Estimates, from a fitted model

# ML-estimated photoelectric work function [electronvolts]; ML-estimated incompressibility [GPa]; ML-estimated average volume per atom [Å³ per atom]; ML-estimated Debye temperature θ_D [kelvin]; ML-estimated ΔH_f [eV atom⁻¹]
AlTe0.8Se0.2: 4.93 31 27.9 211 -0.58
Y2Te3: 4.56 39 33.5 207 -1.61
CuCSN0.3P0.7: 5.02 46 17.42 278 0.09
ZrIn3Te3Cl7: 5.19 21 29.6 160 -1.21
Y0.2Lu0.8B5.87: 4.75 170 9.64 627 -0.43
NiBi2O3.6S0.4: 5.03 60 15.35 243 -1.22
PbSn1.8In0.2O4: 4.88 48 16.46 255 -1.58
Rb0.06Na0.94: 2.56 6.2 42.8 146 0.01